# Approximate values from a learned model for possibly hypothetical materials

| formula | symmetry | system | theory | remark | result |
|---|---|---|---|---|---|
| tetragonal FGdH₄Na₂O₄ | P4/nmm, no. 129 | - | ML-r²SCAN | - | total (electronic + ionic) dielectric constant 9.2 |
| RbK2NaMg6Sn2O12 | Cmcm | - | ML-HSE06 | - | predicted bandgap energy 4.70 eV |
| monoclinic AlHO₅SiSr | P2₁, no. 4 | - | ML-r²SCAN | - | high-frequency dielectric constant ε_∞ 2.77 |
| Ga₀.₅₆₂₅In₀.₄₃₇₅As/Ga₀.₀₆₂₅Al₀.₉₃₇₅Sb heterostructure, (001) orientation, at the in-plane lattice constant of InP | - | - | ML-HSE06+SOC | this method failed a lab check | conduction band step from In₀.₄₃₇₅Ga₀.₅₆₂₅As to Al₀.₉₃₇₅Ga₀.₀₆₂₅Sb 0.84 eV |
| monoclinic O₁₃PPb₃VZn₂ | C2, no. 5 | temperature: 300 | ML-r²SCAN | - | mean κ_lat at room temperature with no phonon–isotope scattering (r2SCAN phonon BTE) 1.69 W/(m·K) |
| Zr₂Ni on top of AlP(110) | - | - | ML-r²SCAN | - | specific interfacial energy -0.20 J m-2 |
| AgS2 | Cc | - | ML-r²SCAN | - | predicted bandgap energy 1.03 eV |
| a-Ca₀.₆Si₀.₄O₁.₄/WSe₂ monolayer interface | - | - | ML-r²SCAN with hybrid band edges | a learned potential made the glass; this method failed a lab check | CBO (Ca₀.₆Si₀.₄O₁.₄ relative to WSe₂) 2.71 eV |
| Tb2SiO5 | C2/c | interstitial B | an ML model of the study of a defect (r²SCAN, against HSE06's band edges) | further charges may be stable | defect formation energy at mid-gap under the most favorable growth conditions 1.41 eV |
| hexagonal AuLaSi | P6₃/mmc, no. 194 | - | ML-r²SCAN | - | Drude plasma frequency 2.40 eV |
| orthorhombic GdO₃Rh(100) | Pnma, no. 62 | - | ML-r²SCAN | - | ionization potential 4.76 eV |
| cubic AgSnY | F4̄3m, no. 216 | - | ML-r²SCAN | without LO-TO splitting | highest optical phonon frequency at Γ 156 cm-1 |
| GaSb₀.₈₁₂₅As₀.₁₈₇₅/In₀.₆₂₅Al₀.₃₇₅As₀.₇₅Sb₀.₂₅ heterostructure, (001) orientation, at the in-plane lattice constant of InAs | - | - | ML-HSE06+SOC | this method failed a lab check | valence band step from In₀.₆₂₅Al₀.₃₇₅As₀.₇₅Sb₀.₂₅ to GaAs₀.₁₈₇₅Sb₀.₈₁₂₅ 0.48 eV |
| Ta₂Co on top of AlGaN₂(101̄0) | - | - | ML-r²SCAN | - | specific interfacial energy 1.22 J m-2 |
| a-Al₂O₃/Sb₃Hf interface | - | - | ML-r²SCAN | a learned potential made the glass | unrelaxed W_sep 0.57 J m-2 |
| Zr₀.₂₉Hf₀.₂₅Nb₀.₂₅Al₀.₂₁O₂.₀₂ glass | - | - | ML-r²SCAN | a learned potential made the glass | static dielectric constant 19.1 |